ML estimates for possibly hypothetical materials (not calculations).

crystal & symmetry & method & interband ε2 (5 eV) \\
\hline
BaCuIr2Mg2Sn5Y2 & P1 & ML-r2SCAN & 7.93 \\
Mo3WC4 & Cm & ML-r2SCAN & 15.0 \\
Al3IrPt4 & Pmma & ML-r2SCAN & 7.15 \\
Sr2PtAu3Sn4 & Pmm2 & ML-r2SCAN & 6.02 \\
MgHfCoPt & F-43m & ML-r2SCAN & 10.1 \\
HfGa2Al4 & Cmmm & ML-r2SCAN & 7.02 \\
BHoIr2 & Pmma & ML-r2SCAN & 8.8 \\
LaSnZr & P3m1 & ML-r2SCAN & 8.29 \\
B6IrLu2 & Pbam & ML-r2SCAN & 9.2 \\
Ge2RhSr6 & Pmn2_1 & ML-r2SCAN & 3.91 \\
TiOs2 & P63/mmc & ML-r2SCAN & 12.5 \\
GaMgPd & P-62m & ML-r2SCAN & 4.94 \\
CrFeGa7Ni17O7 & Pm & ML-r2SCAN & 7.37 \\
ZrMgPt4 & F-43m & ML-r2SCAN & 7.26 \\
Mg2Ti3Sn8Pd6 & Cmcm & ML-r2SCAN & 8.04 \\
In4La5Rh & P4/mmm & ML-r2SCAN & 7.13 \\
Au8LaP2Pd4Y3 & P-1 & ML-r2SCAN & 7.07 \\
Ca2Nb3Ni4Sc6V & P4/mmm & ML-r2SCAN & 6.64 \\
Ag4Ga3SnSr2 & P-4m2 & ML-r2SCAN & 5.07 \\
Au3Pd2Y8 & Cmmm & ML-r2SCAN & 6.34 \\
HfNi6Sb & P4/mmm & ML-r2SCAN & 9.5 \\
RhSn2Sr2 & C2/m & ML-r2SCAN & 5.37 \\
PtRaSi & P2_13 & ML-r2SCAN & 5.57 \\
Ag7CaMo4O16 & P4/mmm & ML-r2SCAN & 3.53 \\
Ba4CaMg & Pccn & ML-r2SCAN & 1.82 \\
Fe3H9Sn2Ti5 & C2/m & ML-r2SCAN & 8.8 \\
Bi3Hf4Te & P4mm & ML-r2SCAN+rVV10 & 11.4 \\
GeLa7Rh23Sc & R-3m & ML-r2SCAN & 8.7 \\
Sc2ZrNi3 & Cmmm & ML-r2SCAN & 10.5 \\
TiPd3Rh & C2/c & ML-r2SCAN & 6.16 \\
Al8CaSc3 & P3m1 & ML-r2SCAN & 8.14 \\
FeRhAuIn & P4mm & ML-r2SCAN & 6.99 \\